Estimates for ideal, clean interfaces

YOF (0001) [R-3m] on a La3TaO7 (001) [Cmcm] substrate was studied in estimated r2SCAN+rVV10, where its interface separation energy equals 0.7 J/m².